| crystal | space group | system | functional | remark | result |
|---|---|---|---|---|---|
| LaZn4/InAlAs2 (110) | - | - | ML-r2SCAN with HSE06 band edges | this method failed a lab check | n-type Schottky barrier 0.4 eV |
| PbLu2Se4 | Pnma | (011) surface, from the bulk band edges | ML-r2SCAN+rVV10 | - | VBM depth below vacuum 5.8 eV |
| ScZr2Co2 | No. 127 | (201)-oriented surface | ML-r2SCAN | - | γ_surf 1.7 J m-2 |
| SrTiO3 (100) (Pm-3m)/SnO2 (100) (P42/mnm) interface, lattice match 3 | - | - | ML-r2SCAN+rVV10 with HSE06 band edges | - | band offset VBM(film) − VBM(substrate) 0.9 eV |
| ScN (100) (Fm-3m)/BaSnO3 (100) (Pm-3m) interface | - | - | ML-r2SCAN+rVV10 with HSE06 band edges | - | band offset VBM(film) − VBM(substrate) 2.3 eV |
| KNaAgP | No. 11 | - | ML-HSE06 | - | predicted energy band gap 1.5 eV |
| CaAl2Si2O8 | P-1 | N on O's site | ML-r2SCAN with HSE06 band edges | further charges may be stable | trap level E_t − E_v (0/-) 3.3 eV |
| 1L ZrSe2/Au (111) interface | - | - | ML-r2SCAN+rVV10 with HSE06 band edges | this method failed a lab check | n-type Schottky barrier 0.3 eV |
| Al5Zn2GaAs4S5 | No. 31 | - | ML-r2SCAN+rVV10 | - | predicted energy band gap 2.0 eV |
| AgNbO3–Sr0.5Pb0.5HfO3 heterointerface (substrate: PbSnO3(001)) | - | - | an ML model of a dielectric-dependent hybrid+SOC | this method failed a lab check | band offset CBM(second layer) − CBM(first layer) 2.0 eV |
| non-crystalline HfO2-TiO2-WO3 (molar ratio 58:29:13) | - | - | ML-r2SCAN+rVV10 | a learned potential made the glass | Young's modulus E 118 GPa |
| Nb3Ga2/Si (110), with segregated Al | - | - | ML-r2SCAN | - | interfacial energy σ 0.8 J m-2 |
| LaYSe2 | R-3m | - | ML-r2SCAN+rVV10 | - | predicted energy band gap 0.0 eV |
| β-In0.5Ga1.5O3/β-Al0.5Ga1.5O3 on β-Ga2O3(001) | - | - | an ML model of a dielectric-dependent hybrid+SOC | this method failed a lab check | band offset CBM(second layer) − CBM(first layer) 0.7 eV |
| non-crystalline Si0.72Al0.17Y0.11O1.52N0.23 | - | - | ML-HSE06 | a learned potential made the glass | predicted E_g including tail states 5.0 eV |
| KNi2AlO6 | P-31m | substitutional thulium impurity at the nickel site | an ML model of the study of a defect (r2SCAN, against HSE06's band edges) | further charges may be stable | defect formation enthalpy at mid-gap E_F under the growth conditions most favourable to the defect 3.7 eV |